Ba4NF5 (Immm) was studied in ML-r2SCAN, where its vibrational free energy (298 K) equals -27 meV/atom.
Within ML-r2SCAN+rVV10, NaTlBr4 (Pnna) is found to have a vibrational free energy (298 K) of -76 meV/atom.
Within ML-r2SCAN, La3YGd4O12 (Pm) is found to have a vibrational free energy (298 K) of 13 meV/atom.
Na3Mg2WO6 (P2) was studied in ML-r2SCAN+U, where its vibrational free energy (298 K) equals 39 meV/atom.
La2HfO2 (I4/mmm) was studied in ML-r2SCAN, where its vibrational free energy (298 K) equals -13 meV/atom.
Within ML-r2SCAN+U, HoCrO3 (P6_3/mmc) is found to have a vibrational free energy (298 K) of 41 meV/atom.
Ba5In4Te4S7 (Imm2) was studied in ML-r2SCAN+rVV10, where its vibrational free energy (298 K) equals -45 meV/atom.
Within ML-r2SCAN, LaSiYO5 (P31) is found to have a vibrational free energy (298 K) of 46 meV/atom.
Within ML-r2SCAN, BeS2 (C2/m) is found to have a vibrational free energy (298 K) of 35 meV/atom.
Within ML-r2SCAN, Rb2NiH4 (R-3m) is found to have a vibrational free energy (298 K) of 73 meV/atom.
LiInGe3 (I-4) was studied in ML-r2SCAN, where its vibrational free energy (298 K) equals -23 meV/atom.
Bi2TiO5 (P2_1/c) was studied in ML-r2SCAN, where its vibrational free energy (298 K) equals 15 meV/atom.